To the reader: each result here is what a machine-learned model estimates the named functional would give, not a calculation or measurement. Some random noise has been added.

Note that the estimated r2SCAN+rVV10 interfacial work of separation (both surfaces relaxed, impurity retained by the one that binds it more strongly) for the Ir(001)/Nb2C(01-11) (anti-CdI2 structure) boundary decorated with F at 0.58 monolayer coverage (remark: this method has passed no lab check, and failed one on pairs that react) is 0.80 J/m2.
If estimated HSE06 is used for substitutional Au on the In site as a nearest neighbour of one Ni atom in place of a host In atom in zinc-blende InP, the resulting pair dissociation energy (energy needed to split the neutral pair into isolated neutral defects) is -0.1 eV.
Turning to B at an interstitial site placed at the amorphous Ta0.7La0.3O2.2-on-Si(001) interface (remark: an idealized interface; a learned potential made the glass), the estimated r2SCAN segregation energy amounts to -2.6 eV.
Based on estimated HSE06, the defect-pair binding energy (all species neutral, positive for attraction) for the nearest-neighbour pair of Y at a site normally held by Si and the Na_i defect in SiGe, ordered as zinc blende (the real alloy is random) is estimated at 1.7 eV.
The estimated r2SCAN number for the interfacial work of separation (both surfaces relaxed, impurity retained by the one that binds it more strongly) of a layer of Ag(111) on a substrate of Nb2O5(111) (B-type pentoxide structure) with 10.9 atoms/nm² of C sandwiched between them (remark: not checked against measurements) is 0.12 J/m2.
The estimated r2SCAN+rVV10 value of the work of separation after relaxation for Sn(100) deposited over H at a dose of 9.5e14 cm^-2 on MoSi-ended Mo3Si(001) (A15 structure) (remark: this method has passed no lab check, and failed one on pairs that react) is 0.8 J/m².
The predicted pair binding energy (energy of the isolated neutral defects minus that of the neutral pair) for a pair of adjacent defects in germanium comprising O substituting for Ge and substitutional H, using estimated HSE06, is about 1.5 eV.
Entry for the 1NN complex of a single B atom replacing Si with B occupying one Ge site in SiGe, ordered as zinc blende (the real alloy is random): estimated HSE06 neutral-state binding energy = about -0.16 eV.
With exchange and correlation described by estimated HSE06, the binding energy for substitutional Cl on the F site adjacent to one H atom in an interstitial position in CaF2 (remark: all defects neutral) is about -0.1 eV.
Method: estimated r2SCAN+rVV10; property: relaxed work of separation (cost per unit area of detaching the film, with the impurity on the more favourable face); structure: Sn(100) bonded to zircon-type ZrSiO4(101) with F at 1.10 monolayer coverage in between (remark: this method failed a lab check: a work of adhesion's change between two substrates); value: 1.7 J/m2.
The table lists the estimated HSE06 pair binding strength (energy by which the neutral pair lies below its separate neutral constituents) for a complex of Co on the Si sublattice and Cu on the Si sublattice at nearest-neighbour separation in SiGe, ordered as zinc blende (the real alloy is random) as about 0.6 eV.
Density functional theory with estimated r2SCAN puts the bulk-to-interface transfer energy (dopant energy at the best interface site minus that in the semiconductor) for substitutional P at the interface of SiGe(001) with an overlayer of Sr5Ge3 (remark: an idealized interface) at about -0.18 eV.
In estimated HSE06, the pairing energy (isolated neutral defects minus neutral pair, positive if bound) associated with a vacancy left by a missing Zn atom paired with one N atom in an interstitial position at nearest-neighbour distance in zinc-blende ZnTe is about 1.7 eV.
Within the estimated r2SCAN approximation, the work of separation for the interface between Cu(111) and HfSiO4(100) (zircon structure) containing C at a coverage of 0.29 ML (remark: not checked against measurements) takes the value 0.27 J/m².
For TiN(001) in contact with ζ-Fe2N-type V2C(110) across an interface containing H at 1/4 monolayer coverage (remark: not checked against measurements), the separation energy per unit area (after relaxation, impurity kept on the side that minimizes the energy) expected from estimated r2SCAN is about 1.55 J/m².
